formula, symmetry, system, functional, diffusion barrier [eV]
SrBiO(BO3), Pnma, "Sr vacancy migration, ion charge: 2, path: the easiest", ML-r2SCAN on a learned potential's paths, 2.6
Ag2GeS3, Imm2, "Ag interstitial migration, path: the easiest", ML-r2SCAN on a learned potential's paths, 0.1
KLiCdO2, C2/m, "O migration by the interstitial mechanism, charge: 1, path: the easiest", ML-r2SCAN on a learned potential's paths, 0.9
ZnTe, -, "Zn vacancy migration, path: the easiest", ML-r2SCAN+rVV10 on a learned potential's paths, 1.2
MgF2, P42/mnm, "F interstitial migration, ion charge: -1, path: the easiest", ML-HSE06 on a learned potential's paths, 0.0
Ba2HgS5, Pnma, "Ba interstitial migration, ion charge: 1, path: the easiest", ML-HSE06 on a learned potential's paths, 0.5
ordered PdZr0.25Hf0.75O3, I4mm, "Pd interstitial migration, ion charge: 2, path: the easiest", ML-HSE06 on a learned potential's paths, 0.6
Cu6Sn5, C2/c, "Cu migration by the interstitial mechanism, path: the easiest", ML-r2SCAN on a learned potential's paths, 0.4
CaCu2P2, I4/mmm, "Ca vacancy migration, path: the easiest", ML-r2SCAN on a learned potential's paths, 2.5
LuNbO4, C2/m, "O vacancy migration, ion charge: -2, path: the easiest", ML-r2SCAN on a learned potential's paths, 0.6
BiScSe3, R3c, "Sc migration by the interstitial mechanism, charge: 3, path: the easiest", ML-r2SCAN on a learned potential's paths, 1.6
Ta2TiO, Immm, "O migration by the vacancy mechanism, path: the easiest", ML-r2SCAN on a learned potential's paths, 2.4
La3ScAl4, P4/mmm, "Al migration by the interstitial mechanism, path: the easiest", ML-r2SCAN on a learned potential's paths, 0.6
Sc2Ir5Sb, Pbam, "Ir vacancy migration, path: the easiest", ML-r2SCAN on a learned potential's paths, 2.4
CuRh, Im-3m, "Rh vacancy migration, path: the easiest", ML-r2SCAN on a learned potential's paths, 1.7
MnSiO3, P-1, "Mn vacancy migration, ion charge: 2, path: the easiest", ML-HSE06 on a learned potential's paths, 1.0
K3NaGa2F10, C2/c, "K migration by the interstitial mechanism, charge: 2, path: the easiest", ML-HSE06 on a learned potential's paths, 0.3
HfIr7N8, Fm-3m, "N vacancy migration, path: the easiest", ML-r2SCAN on a learned potential's paths, 2.3
Pd2La, P63/mmc, "Pd interstitial migration, path: the easiest", ML-r2SCAN on a learned potential's paths, 0.5
BaCo2F6, P-31m, "F migration by the vacancy mechanism, charge: -1, path: the easiest", ML-r2SCAN+U on a learned potential's paths, 0.3
Rb2CuSb, Cmcm, "Rb interstitial migration, ion charge: 1, path: the easiest", ML-r2SCAN+rVV10 on a learned potential's paths, 0.1
Na3UN3, I4/mcm, "Na interstitial migration, ion charge: 2, path: the easiest", ML-r2SCAN on a learned potential's paths, 0.2
CoIn2, Fm-3m, "In interstitial migration, path: the easiest", ML-r2SCAN on a learned potential's paths, 0.5
CaTeF6, C2/m, "F interstitial migration, ion charge: -1, path: the easiest", ML-HSE06 on a learned potential's paths, 0.4